These calculated values have been blurred a little, so none is exact.

We consider Au migration by the interstitial mechanism in LiTaO3 (R3c, rhombohedral, charge +1) (remark: The r2SCAN search in 80 sites also met a path whose top is at only about 1.3 eV), for which the approximate hybrid DFT (HSE06) ΔE_m for migration in the (0 0 1) plane is 0.84 eV.
For Si on Hf's site next to interstitial H in monoclinic HfO2 (P21/c), the approximate DFT (r2SCAN) (+/−) thermodynamic transition level above the valence band edge is about 2.55 eV.
For Be in place of Ge or Si at the interface of Si0.5Ge0.5 on Si(001) (0.84×10¹⁴ per cm²) (remark: the alloy is an ordered stand-in), approximate DFT (r2SCAN) gives the segregation energy relative to bulk silicon as -0.50 eV.
Density functional theory with approximate DFT (r2SCAN) puts the (+/0) thermodynamic transition level above the valence band edge for a defect pair of substitutional F on the O site and a Zr vacancy defect in monoclinic ZrO2 (remark: the host may rearrange around F_O–v_Zr(+1); the host may rearrange around F_O–v_Zr(0); F_O–v_Zr can rearrange into a lower defect) at 0.9 eV.
Next is interstitial Li diffusion in wurtzite GaN (P6_3mc, charge state +1), where approximate hybrid DFT (HSE06) puts the E_mig along [0 0 1] at 1.3 eV.
The approximate hybrid DFT (HSE06) functional places the binding energy (positive means attraction) for neutral pair from neutral constituents for a defect pair of a substitutional Ge atom and a substitutional Si atom in cubic diamond (C) at -2.81 eV.
Within the approximate r2SCAN+rVV10 approximation, the ideal work of separation for a film of Au(001) on ZnF2(110) (remark: this method failed a lab check: a work of adhesion's change between two substrates) takes the value 0.30 J/m^2.
With the approximate r2SCAN with HSE06 band edges functional, the Φ_Bp for the interface between ReO3 and c-BN(001) (remark: this method failed its lab check) works out to about 1.06 eV.
Density functional theory with approximate DFT (r2SCAN) puts the energy barrier for three-dimensional migration for diffusion of the Te_Si-Vac_Si complex in diamond-cubic Si (Fd-3m, charge state 0, unpaired electrons: 2) (remark: If the spin changes on the way, to 0 unpaired electrons, the barrier in r2SCAN could be as low as 1.95 eV; If the spin changes on the way, to 0 unpaired electrons, the barrier in HSE06 could be as low as 1.97 eV) at 1.83 eV.
The approximate r2SCAN with HSE06 band edges result for the Φ_Bn of In on F-terminated diamond(001) (remark: this method failed its lab check) is 0.83 eV.
Estimated activation energy of diffusion for diffusion of the Al_Cu-Vac_Cu complex in fcc Cu (Fm-3m) (approximate DFT (r2SCAN)): 1.8 eV.
The short answer is that the approximate r2SCAN with HSE06 band edges Φ_Bn for the interface between Lu3Si5 and Ga2AsP(001) (remark: this method failed a lab check: a barrier's change between two contacts on one III–V crystal; this method failed a lab check: a barrier's change between two nitrides or other such compounds on Si or Ge) is about 0.76 eV.
Within the approximate r2SCAN+rVV10 with HSE06 band edges approximation, the VBO (HfO2 − Y2SiO5) for monoclinic HfO2(11-1) on a monoclinic Y2SiO5(10-1) substrate takes the value about 0.70 eV.
With the approximate HSE06 (Ansatz, unrelaxed, spin orbit: False) functional, the electron SBH shift for the tin impurity occupying silicon site 3 in plane 3, surrounded by 4 Si, at an amorphous Mo0.33Si0.67 contact on silicon (sample 2) works out to 0.0 eV.
In this work, the segregation energy with respect to a bulk site for interstitial In in the amorphous film of an a-Ti0.50Ge0.50/Ge contact (site 1, coordinated by 7 Ge, sample 4) at the approximate r2SCAN (VASP, relaxed) level is -0.15 eV.
This section concerns Al(110)/1L-SnS2 (remark: the sheet didn't stay whole), whose work per unit area to rigidly separate the interface in approximate r2SCAN+rVV10 is 7.26 J/m^2.
In approximate r2SCAN (VASP, on a learned potential's structure, cutoff ev: 450, mesh ang: 32, semicore: True), the per-defect segregation energy associated with a Σ5(310) grain boundary in Mo with C in hole 1 and C in hole 2, in a 2-fold cell is -1.94 eV.
